Output of a DFT surrogate for known or invented materials (not first-principles results)

ML-HSE06 with spin-orbit coupling gives orthorhombic Sr₄Mg₂Sc₃Ga₅Cu₄ (space group Immm, orthorhombic) a predicted bandgap energy of 0.00 eV. ML-r2SCAN gives monoclinic MnFeNi₂As₁₂ (space group P2/m, monoclinic) a plasma energy ħω_p of 2.00 eV. ML-r²SCAN+rVV10 with HSE06 band edges predicts that the PtTe–MoSSe monolayer (S side down) interface (remark: this method failed a lab check) has a Schottky barrier Φn of 0.55 eV. ML-r²SCAN+rVV10 gives bilayer ScOBr (remark: this method failed a lab check) a reversible work of separation per unit interface area of 0.213 J/m². ML-r²SCAN+rVV10 gives the Nb₂CS₂–HfSe₂ monolayer interface an unrelaxed W_sep of 0.28 J/m². ML-HSE06 gives monoclinic AsIO₅ (space group Cc, monoclinic) a predicted bandgap energy of 3.91 eV. ML-r2SCAN gives orthorhombic YFeZn (space group Pnma, orthorhombic) a predicted bandgap energy of 0.00 eV. ML-r²SCAN with HSE06 band edges gives Hf2Si on AlGaAs2(110) (remark: this method failed a lab check) a Schottky barrier Φn of 0.71 eV. ML-r²SCAN+rVV10 gives the (01-12) surface of CrSbS3 (space group R-3) a surface energy of 0.48 J/m². an ML model of the study of adsorption in HSE06+D4 (starting from r²SCAN's structures) predicts that the (110) surface of BeMnP4 (space group P43) has an E_ads of CO (HSE06+D4) of -1.31 eV. ML-r2SCAN gives rhombohedral Li₃P₂Zn₃ (space group R3m, rhombohedral) a ΔEf of -0.50 eV atom⁻¹. ML-vdW-DF-cx gives Hf3Te2 (space group I4/mmm) a predicted bandgap energy of 0.00 eV. an ML model of a learned potential predicts that amorphous Si₀.₅₅Mg₀.₂₈Ti₀.₁₇O₁.₂₅₁N₀.₃₁₃ has a density ρ of 2.82 g/cm^3. ML-r²SCAN+rVV10 with HSE06 band edges predicts that LaGaO₃ (100) (orthorhombic perovskite type) with a Rh (001) overlayer has a Schottky barrier Φn of 2.38 eV. ML-HSE06 gives the (112) face of orthorhombic CaSn₂S₄ (space group Pnma, orthorhombic) (from the bulk band edges) a valence band maximum below the vacuum level of 5.80 eV. ML-r2SCAN gives amorphous Si15In6Te57Se22 (remark: a learned potential made the glass) a DC dielectric constant of 17.6. ML-r²SCAN+rVV10 gives the (001) surface of C12H25NO5 (space group P1) (from the bulk band edges) a valence band maximum below the vacuum level of 5.50 eV. ML-r2SCAN predicts that amorphous Si55Fe34Mo11 oxide (remark: a learned potential made the glass) has a DC dielectric constant of 6.47. ML-r²SCAN+rVV10 with HSE06 band edges gives TiN(001) on NaTaO3(001) (orthorhombic perovskite structure) a Schottky barrier Φn of -0.02 eV. ML-r2SCAN predicts that tetragonal YMo₂Si₂C (space group P4/mmm, tetragonal) has a plasma energy ħω_p of 3.91 eV. ML-r2SCAN gives SrHgTeSeO8 (space group P1) (remark: without LO-TO splitting) a highest Γ-point phonon frequency of 866 1/cm. ML-r2SCAN predicts that triclinic Ag₂BiWO₄(PO₄) (space group P-1, triclinic) has a predicted bandgap energy of 2.79 eV. ML-r2SCAN predicts that Ni6Zn2B (space group Fm-3m) has a predicted bandgap energy of 0.00 eV. ML-r2SCAN predicts that orthorhombic Ca₂CoCuGa₄ (space group Amm2, orthorhombic) has a bulk modulus of 64 GPa. ML-r²SCAN+rVV10 gives a film of Im-3m Li (110) on Fm-3m TbAs (100) (remark: this method failed a lab check) a work of separation (WoS) of 1.14 J/m². ML-G0W0 with spin-orbit coupling predicts that Cs3RbAu2As2 (space group Pm) has a predicted bandgap energy of 1.65 eV. ML-r²SCAN+rVV10 predicts that tetragonal Cs₈SbAs₇Rh₈Cl₄ (space group I4/mmm, tetragonal) has a ΔEf of -1.06 eV atom⁻¹. ML-r²SCAN+rVV10 gives HgCdAt4 (space group P-4m2) a valence-band hole effective mass of 0.84 mₑ. ML-r²SCAN+rVV10 predicts that bilayer ZnSeO₃(H₂O) (remark: this method failed a lab check) has a reversible work of separation per unit interface area of 0.267 J/m². ML-r2SCAN gives neutral V_{Co} in monoclinic NaNi₂CoO₄ (space group P2₁/m, monoclinic) (Co-rich) a formation energy E_f of 3.90 eV. ML-r2SCAN predicts that hexagonal LaCoNi₄ (space group P6/mmm, hexagonal) has a predicted bandgap energy of 0.00 eV. ML-r2SCAN gives the (001) face of tetragonal Yb₂SbSn₂ (space group P4/mbm, tetragonal) a workfunction of 4.40 eV.